Estimates for ideal, clean interfaces

Q: What does surrogate r²SCAN+rVV10 give for CuTe(001) (Pmmn) on LaNbO₄(110) (C2/c) (remark: this method failed a lab check: work of separation)?
A: The work of separation (WoS) is 0.42 J m-2.

Q: What does surrogate r²SCAN+rVV10 give for CuAl₂(110) (I4/mcm) on GeTe(11-20) (R3m) (remark: this method failed a lab check: work of separation)?
A: The work of separation (WoS) is 1.07 J m-2.